Estimated by a model fitted to DFT

A single Si atom replacing O in the first coordination shell of the Cu interstitial in alpha-Al2O3 was studied in estimated HSE06 (remark: shallow levels aren't counted), where its ε(+3/+2) above the valence band maximum equals 2.53 eV.

The Ge-on-Si substitution immediately neighbouring Te at a site normally held by C in 4H-SiC was studied in surrogate HSE06 (remark: shallow levels aren't counted), where its transition level above valence band (+2/0) equals 2.38 eV.

Ca on the B sublattice and the Be_B substitutional defect on neighbouring sites in bulk hexagonal BN was studied in surrogate HSE06 (remark: shallow levels aren't counted), where its position of the -1/-2 level above the VBM equals 3.57 eV.

Within estimated HSE06, an interstitial vanadium atom adjacent to an interstitial H atom in monoclinic HfO₂ (P2₁/c, No. 14) (remark: shallow levels aren't counted) is found to have a transition level above valence band (+3/+2) of 2.89 eV.

Within ML-HSE06, the As_Ga-S_N pair in wurtzite GaN (remark: shallow levels aren't counted) is found to have a ε(+3/+1) above the valence band maximum of 1.58 eV.

The 1NN complex of an interstitial Mn atom with a single Cr interstitial in wurtzite AlN (P63mc) was studied in ML-predicted HSE06 (remark: shallow levels aren't counted), where its transition level above valence band (+2/+1) equals 2.64 eV.

Within estimated HSE06, a complex of a vacancy left by a missing Si atom and a single K interstitial at nearest-neighbour separation in α-quartz SiO2 (P3221) (remark: shallow levels aren't counted) is found to have a location of ε(-2/-3) above the valence band edge of 5.34 eV.

Within surrogate HSE06, Sb replacing a Si atom next to a Li_i interstitial in diamond cubic Si (Fd-3m) (remark: shallow levels aren't counted) is found to have a transition level above valence band (+2/0) of 0.99 eV.

Within estimated HSE06, Si in place of one Ge atom paired with Sn on the Ge site in quartz-type GeO2 (remark: shallow levels aren't counted) is found to have a +1/0 thermodynamic level (from VBM) of 0.23 eV.

The F_Te-W_Cd complex in zinc-blende CdTe was studied in ML-estimated HSE06 (remark: shallow levels aren't counted), where its position of the +1/0 level above the VBM equals 1.37 eV.

Within ML-HSE06, a complex of an interstitial H atom and one Se atom in place of a host O atom at nearest-neighbour separation in β-Ga2O3 (remark: shallow levels aren't counted) is found to have a transition level above valence band (+5/+3) of 0.47 eV.

Lu on Sc's site next to P on Sc's site in cubic Sc2O3 (Ia-3) was studied in surrogate HSE06 (remark: shallow levels aren't counted), where its energy of the 0/-2 transition above the valence band top equals 4.85 eV.

The 1NN complex of one Ag atom in place of a host Ga atom with Ga substituting for As in zinc-blende GaAs was studied in ML-predicted HSE06 (remark: shallow levels aren't counted), where its 0/-1 level, VBM-referenced equals 0.53 eV.

Within surrogate HSE06, Zn on Ge's site next to interstitial Cr in germanium (remark: shallow levels aren't counted) is found to have a 0/-1 charge-state transition energy above the VBM of 0.72 eV.